Surrogate-model predictions

Crystal & Space group & Case & Functional & Result \\
\hline
α-tin(II) oxide & P4/nmm & interstitial vanadium atom neighboring iron on the tin site & ML-predicted HSE & binding energy (positive if they attract) (Fe_Sn(0) + vanadium_i(+3) → Fe_Sn–vanadium_i(+3)) 0.42 eV \\
monoclinic HfO2 & - & first-neighbour pair formed by substitutional Ba on the Hf site and the Cd-on-Hf substitution & ML-estimated HSE06 & energy released by the reaction Ba_Hf(0) + Cd_Hf(-1) → Ba_Hf–Cd_Hf(-1) 1.33 eV \\
cuprite Cu2O & - & complex of a Mg atom occupying a Cu site and interstitial Cr & ML-predicted HSE06 & neutral-state association energy 0.85 eV \\
diamond (C) & - & one Te atom in place of a host C atom and Al on the C sublattice on neighbouring sites & estimated HSE06 & binding energy for Al_C(-1) + Te_C(+1) → Al_C–Te_C(0) 1.16 eV \\
crystalline InGaZnO4, with Ga and Zn ordered in rows & - & nearest-neighbour configuration of the Mg-on-Ga substitution and the F interstitial & ML-HSE06 & binding energy of the pair in charge state 0 0.97 eV \\
ZB InP & - & nearest-neighbor pair of a fluorine atom at an interstitial site and boron at an indium site & ML-HSE06 & binding energy in the neutral charge state 0.41 eV \\
2H-MoS2 & - & substitutional C on the S site in the first coordination shell of As substituting for S & ML-HSE06 & binding energy (positive if they attract) (As_S(-1) + C_S(-1) → As_S–C_S(-2)) -0.04 eV \\
4H-SiC & P63mc & Cl on C's site next to Zr on C's site & estimated HSE06 & binding energy (positive if they attract) (between neutral defects) 0.61 eV \\
wurtzite GaN & - & Cu replacing a Ga atom next to a N atom at an interstitial site & ML-predicted HSE06 & complex binding energy, Cu_Ga(-1) + N_i(+1) → Cu_Ga–N_i(0) 1.9 eV \\
beta-Si3N4 & P63/m & Zr_Si substitution beside a C_N substitution & estimated HSE06 & binding energy (positive if they attract) (Fermi level at the valence band's top) -0.3 eV \\
zinc-blende SiGe & - & complex of O substituting for Si and an extra, interstitial H atom, an ordered alloy & ML-HSE06 & pair binding energy (O_Si(0) + H_i(+1) → O_Si–H_i(+1)) 1.77 eV \\
bulk hexagonal BN & - & Nb on B's site next to interstitial H & estimated HSE06 & complex binding energy for total charge +3 -0.79 eV \\
wurtzite ZnO & P63mc & N substituting for O paired with Sc on the Zn site & ML-HSE06 & charge-neutral pair binding energy 1.89 eV \\
rutile SnO2 & - & C on O's site next to Ca on Sn's site & ML-HSE06 & binding energy (positive if they attract) (C_O(+6) + Ca_Sn(-2) → C_O–Ca_Sn(+4)) 5.22 eV \\
Si2N2O & Cmc21 & nearest-neighbor pair of a beryllium interstitial and a V_O vacancy & ML-predicted HSE06 & binding energy for v_O(0) + Be_i(+1) → v_O–Be_i(+1) 2.21 eV \\
α-Al2O3 & R-3c & 1NN complex of the Si-on-O substitution with one Fe atom in place of a host Al atom & surrogate HSE06 & fixed-charge binding energy (q = +2) 1.97 eV \\
2H-WSe2 & P63/mmc & Mo on W's site next to interstitial vanadium (V, which isn't a vacancy) & estimated hybrid DFT (HSE06) & complex binding energy for Fermi energy at mid-gap (positive if bound) -0.02 eV \\
silicon & - & Pd at a Si site paired with Y substituting for Si & estimated HSE06 & complex binding energy for total charge +1 1.47 eV \\
cubic CeO2 & - & single F atom replacing O and one Mo atom in place of a host Ce atom on neighbouring sites & ML-estimated HSE06 & binding energy (positive if they attract) (F_O(+1) + Mo_Ce(+1) → F_O–Mo_Ce(+2)) 0.05 eV \\
quartz-type GeO2 & - & complex of substitutional Na on the Ge sublattice and Nb at a Ge site & ML-HSE06 & binding energy (positive if they attract) (between neutral defects) 4.62 eV \\
monoclinic ZrO2 & P21/c & substitutional C on the Zr site and an interstitial Na atom on neighbouring sites & ML-HSE06 & fixed-charge binding energy for C_Zr(+2) + Na_i(+1) → C_Zr–Na_i(+3) 0.71 eV \\
hexagonal La2O3 & P-3m1 & Al on La's site next to Si on La's site & ML-HSE06 & neutral binding energy 0.21 eV \\
germanium & - & Be_Ge-Mg_Ge pair & ML-HSE06 & complex binding energy for total charge -1 -0.22 eV \\
bulk 2H-WS2 & - & manganese atom occupying a tungsten site paired with a P_S substitution & ML-estimated HSE06 & equilibrium binding energy at mid-gap 0.32 eV \\
wurtzite AlN & - & C_N-Li_i complex & surrogate HSE06 & binding energy of the complex formed via C_N(+1) + Li_i(+1) → C_N–Li_i(+2) -0.28 eV \\
rhombohedral LaAlO3 & R-3c & complex of Cd on the Al sublattice and the Li-on-Al substitution at nearest-neighbour separation & estimated HSE06 & binding energy (positive if they attract) (Cd_Al(0) + Li_Al(0) → Cd_Al–Li_Al(0)) 0.56 eV \\
zinc-blende GaP & - & Mo-on-Ga substitution as a nearest neighbour of one Co atom in an interstitial position & ML-predicted HSE06 & binding energy of the neutral pair 1.02 eV \\
ZB GaAs & - & Be at a Ga site next to Mn substituting for Ga & estimated HSE06 & binding energy for Be_Ga(-1) + Mn_Ga(-1) → Be_Ga–Mn_Ga(-2) -0.27 eV \\
bixbyite In2O3 & - & first-neighbour pair formed by one N atom in an interstitial position and an interstitial Ni atom & ML-HSE06 & charge-neutral pair binding energy 1.37 eV \\
α-quartz SiO2 & - & B_Si substitutional defect as a nearest neighbour of Ca occupying one Si site & estimated HSE06 & binding energy (positive if they attract) (B_Si(+1) + Ca_Si(+1) → B_Si–Ca_Si(+2)) 1.96 eV \\
β-Ga2O3 & - & nearest-neighbour pair of Ti on the Ga sublattice and a single Be interstitial & ML-HSE06 & neutral binding energy 0.09 eV \\
zinc-blende ZnSe & - & one As atom in place of a host Zn atom immediately neighbouring Mg on the Zn sublattice & ML-estimated HSE06 & association energy for As_Zn(0) + Mg_Zn(0) → As_Zn–Mg_Zn(0) 0.18 eV \\